Estimates for ideal, clean interfaces

Task: estimate the ML-estimated r2SCAN+rVV10 result for hexagonal close-packed Os(0001) with a hexagonal TaSi₂(101̄0) overlayer.
Answer: separation work 4.3 J m-2

Q: What does ML-estimated r2SCAN+rVV10 give for cubic CdTe(110) with a tetragonal Cu₂S(100) overlayer?
A: The separation work is 0.39 J m-2.

Task: estimate the ML-estimated r2SCAN+rVV10 result for rhombohedral Bi(0001) with a rhombohedral Pd₂₀Te₇(112̄0) overlayer.
Answer: separation work 1.08 J m-2

Task: estimate the ML-estimated r2SCAN+rVV10 result for Pnma LaYO3(100) on F-43m CuI(110).
Answer: separation work 0.96 J m-2

Task: estimate the ML-estimated r2SCAN+rVV10 result for tetragonal Ta₂Si(101) with a cubic V₃Sn(100) overlayer.
Answer: separation work 4.53 J m-2

Task: estimate the ML-estimated r2SCAN+rVV10 result for trigonal Nd₂O₂S(0001) with a cubic AlAs(111)B overlayer.
Answer: separation work 1.39 J m-2

Q: What does ML-estimated r2SCAN+rVV10 give for trigonal MgBr₂(0001) with a trigonal GaAsO₄(0001) overlayer?
A: The separation work is 0.27 J m-2.

Q: What does ML-estimated r2SCAN+rVV10 give for cubic YH₂(111) with a Fe2P-type Pd₂Si(0001) overlayer?
A: The separation work is 2.63 J m-2.

Q: What does ML-estimated r2SCAN+rVV10 give for Ni(111) deposited on rutile-type SiO₂(100) (remark: this method failed a lab check: a work of adhesion's change between two substrates)?
A: The ideal work of separation (W_sep) is 0.59 J m-2.

Q: What does ML-estimated r2SCAN+rVV10 give for Pm-3m LaCd(110) on Fm-3m K2Se(111) (remark: this method failed a lab check: work of separation)?
A: The separation work is 0.41 J m-2.

Q: What does ML-estimated r2SCAN+rVV10 give for cubic RbAu(110) with a FeB-type TiB(001) overlayer (remark: this method failed a lab check: work of separation)?
A: The separation work is 1.55 J m-2.

Q: What does ML-estimated r2SCAN+rVV10 give for cubic CaSe(100) with a B2 ThTe(110) overlayer (remark: this method failed a lab check: work of separation)?
A: The separation work is 0.64 J m-2.

Q: What does ML-estimated r2SCAN+rVV10 give for C2/m TaAs2(20-1) on P63/mmc InGaO3(10-12) (remark: this method failed a lab check: work of separation)?
A: The separation work is 1.83 J m-2.

Q: What does ML-estimated r2SCAN+rVV10 give for Ti(0001) deposited on HfGeO₄(001) (remark: this method failed a lab check: a work of adhesion's change between two substrates)?
A: The ideal work of separation (W_sep) is 4.24 J m-2.

Q: What does ML-estimated r2SCAN+rVV10 give for Zr(0001) on W2C(101) (ζ-Fe2N structure) (remark: this method has passed no lab check, and failed one on pairs that react)?
A: The ideal work of separation (W_sep) is 4.76 J m-2.

Task: estimate the ML-estimated r2SCAN+rVV10 result for cubic BaZrO₃(100) with an orthorhombic V₃B₄(001) overlayer (remark: this method failed a lab check: work of separation).
Answer: separation work 3.87 J m-2

Task: estimate the ML-estimated r2SCAN+rVV10 result for monoclinic Nb₂O₅(001) with a cubic BaNbO₃(110) overlayer (remark: this method failed a lab check: work of separation).
Answer: separation work 1.61 J m-2

Q: What does ML-estimated r2SCAN+rVV10 give for Fd-3m ZrMo2(111) on P63/mmc Er(10-10)?
A: The separation work is 3.76 J m-2.

Task: estimate the ML-estimated r2SCAN+rVV10 result for A15 W(110) with an orthorhombic Ni₂Si(001) overlayer.
Answer: separation work 5.68 J m-2

Q: What does ML-estimated r2SCAN+rVV10 give for Pm-3n Nb3Au(100) on P42/nmc ZrO2(001) (remark: this method failed a lab check: work of separation)?
A: The separation work is 2.4 J m-2.

Q: What does ML-estimated r2SCAN+rVV10 give for hexagonal CdS(0001)A with a face-centered cubic Pd(111) overlayer (remark: this method failed a lab check: work of separation)?
A: The separation work is 1.83 J m-2.

Task: estimate the ML-estimated r2SCAN+rVV10 result for P-6m2 TaN(10-11) on P63/mmc Ti2GaN(10-10).
Answer: separation work 2.28 J m-2

Task: estimate the ML-estimated r2SCAN+rVV10 result for Ibam V6Si5(010) on C2/m Hf2Te(100).
Answer: separation work 2.44 J m-2

Q: What does ML-estimated r2SCAN+rVV10 give for stannite-type Cu₂CdSnTe₄(101) with a hexagonal CaP(101̄0) overlayer?
A: The separation work is 1.24 J m-2.

Q: What does ML-estimated r2SCAN+rVV10 give for rhombohedral NiCl₂(0001) with a cubic InP(100) overlayer?
A: The separation work is 0.26 J m-2.

Task: estimate the ML-estimated r2SCAN+rVV10 result for tetragonal MgSiAs₂(001) with a trigonal Te(101̄0) overlayer.
Answer: separation work 0.93 J m-2

Q: What does ML-estimated r2SCAN+rVV10 give for tetragonal Cu₂HgSiTe₄(001) with a tetragonal K₂MgH₄(001) overlayer?
A: The separation work is 0.59 J m-2.

Task: estimate the ML-estimated r2SCAN+rVV10 result for Ca(001) deposited on ZnWO₄(010) (remark: this method failed a lab check: a work of adhesion's change between two substrates).
Answer: ideal work of separation (W_sep) 1.88 J m-2

Q: What does ML-estimated r2SCAN+rVV10 give for Pm-3m Ti3InN(100) on Pm-3m RbAu(100) (remark: this method failed a lab check: work of separation)?
A: The separation work is 1.41 J m-2.

Q: What does ML-estimated r2SCAN+rVV10 give for P63/mmc WS2(0001) on P-3m1 Ac2O3(0001)?
A: The separation work is 0.83 J m-2.

Task: estimate the ML-estimated r2SCAN+rVV10 result for trigonal SrMg₂Sb₂(0001) with a cubic AgCl(100) overlayer.
Answer: separation work 1.03 J m-2

Task: estimate the ML-estimated r2SCAN+rVV10 result for palmierite-type Sr₃V₂O₈(0001) with a rhombohedral CaPtF₆(011̄2) overlayer.
Answer: separation work 0.5 J m-2